Estimates from a network trained on simulations for known or invented materials (not calculations):

Q: What does ML-r²SCAN give for KLuMo₂O₈ [Pbcn]?
A: The hole eff. mass is 4 m_0.

Task: estimate the ML-r²SCAN result for Cs₂GeO₃ [P2₁/c].
Answer: hole eff. mass 18 m_0

Task: estimate the ML-r²SCAN result for Cs₂TcOsO₂F₈ [P1].
Answer: hole eff. mass 30 m_0

Task: estimate the ML-r²SCAN result for Mg₂MnCe₂S₆ [C2/m].
Answer: hole eff. mass 24 m_0

Task: estimate the ML-r2SCAN+U+rVV10 result for Ag₃F₈ [P2₁/c].
Answer: hole eff. mass 12 m_0

Task: estimate the ML-r2SCAN, averaged at 300 K, over all directions result for Mg₆Be₆Al₉Zn₈Ag₉S₃₈ [P1].
Answer: direction-averaged hole mass 2.7 m_0

Q: What does ML-r2SCAN+rVV10 give for YUInGeTe5As [P21]?
A: The hole eff. mass is 1.1 m_0.

Task: estimate the ML-r²SCAN result for CsC2N3 [P21/c].
Answer: hole eff. mass 21 m_0

Task: estimate the ML-r2SCAN+rVV10 result for CsCdZnCl₅ [C2/c].
Answer: hole eff. mass 3 m_0

Q: What does ML-r2SCAN+rVV10, averaged at 300 K give for Cu₂TiO₃(SeO₃) [I4/mcm]?
A: The direction-averaged hole mass is 5 m_0.

Q: What does ML-r2SCAN+rVV10 give for CsSrCdGa2BiI12 [P-1]?
A: The hole eff. mass is 4 m_0.

Q: What does ML-r2SCAN+rVV10 give for C₁₁H₅AuBr₂F₅Se [P-1]?
A: The hole eff. mass is 4 m_0.

Q: What does ML-r²SCAN give for Na3LiNp2O6 [P-1]?
A: The hole eff. mass is 31 m_0.

Task: estimate the ML-r²SCAN result for Cd4Si2O7(OH)2·H2O [Imm2].
Answer: hole eff. mass 3.0 m_0

Q: What does ML-r2SCAN+rVV10 give for BaAl₂S₄ [Cmcm]?
A: The hole eff. mass is 1.5 m_0.

Q: What does ML-r2SCAN+U+rVV10 give for Tl₆CdFe₂CuI₁₄ [I-4]?
A: The hole eff. mass is 2.9 m_0.